Surrogate-model predictions

compound	space group	system	theory	remark	result
alpha-Al2O3	R-3c	Zn–Se complex (Zn_Al–Se_O)	ML-estimated HSE06 hybrid DFT	-	binding energy (positive if they attract) (Se_O(+2) + Zn_Al(-1) → Se_O–Zn_Al(+1)) 1.64 eV
bixbyite In2O3	-	vanadium interstitial next to the N interstitial	ML-HSE06 hybrid DFT	-	binding energy (positive if they attract) (N_i(+1) + vanadium_i(+3) → N_i–vanadium_i(+4)) -0.61 eV
2H-Se2W	-	O–Sn complex (O_i–Sn_W)	surrogate HSE06 hybrid DFT	-	binding energy (positive if they attract) (Sn_W(-1) + O_i(0) → Sn_W–O_i(-1)) 0.08 eV
HfO2	P21/c	P–vacancy pair moving on the O sublattice, monoclinic, q=+1	surrogate r2SCAN meta-GGA	-	migration barrier 2.6 eV
GaInO4Zn	P2/m	Li–Fe complex (Li_Zn–Fe_Zn), alloy with ordered site occupancy	ML-estimated HSE06 hybrid DFT	shallow levels aren't counted	transition level above valence band (0/-1) 2.62 eV
rutile (O2Ti)	-	Y–Sb complex (Y_Ti–Sb_Ti)	ML-predicted HSE06 hybrid DFT	shallow levels aren't counted	transition level above valence band (+2/+1) 0.33 eV
B1 MgO	-	Se–In complex (Se_O–In_Mg)	estimated HSE06 hybrid DFT	-	binding energy (positive if they attract) (between neutral defects) 0.27 eV
HfO4Zr	Pc	Y–Cd complex (Y_Hf–Cd_Hf), alloy with ordered site occupancy	surrogate HSE06 hybrid DFT	shallow levels aren't counted	transition level above valence band (+1/0) 0.53 eV
baddeleyite (O2Zr)	-	Sb–Mg complex (Sb_Zr–Mg_Zr)	ML-predicted HSE06 hybrid DFT	-	binding energy (positive if they attract) (Fermi level at the conduction band's bottom) -0.11 eV
wurtzite GaN	P63mc	W–Cd complex (W_Ga–Cd_Ga)	ML-HSE06 hybrid DFT	-	binding energy (positive if they attract) (between neutral defects) 3.09 eV
CaF2	Fm-3m	N_i migration, fluorite-type, q=-3	ML-estimated r2SCAN meta-GGA	-	migration barrier 1.77 eV
zinc-blende InP	-	P–B complex (P_In–B_In)	ML-HSE06 hybrid DFT	shallow levels aren't counted	transition level below conduction band (+2/+1) 0.45 eV
quartz (O2Si)	P3221	K–F complex (K_Si–F_O)	surrogate HSE06 hybrid DFT	shallow levels aren't counted	transition level above valence band (0/-1) 2.29 eV
hexagonal La2O3	-	I–As complex (I_O–As_La)	ML-predicted HSE06 hybrid DFT	-	binding energy (positive if they attract) (As_La(-4) + I_O(-1) → As_La–I_O(-5)) 1.48 eV
4H-CSi	-	Sc–Ga complex (Sc_Si–Ga_C)	surrogate HSE06 hybrid DFT	-	binding energy (positive if they attract) (Ga_C(+1) + Sc_Si(-1) → Ga_C–Sc_Si(0)) 1.14 eV
Si	Fd-3m	C migration by the interstitial mechanism, diamond-cubic, charge -2	ML-r2SCAN meta-GGA	-	migration barrier 0.64 eV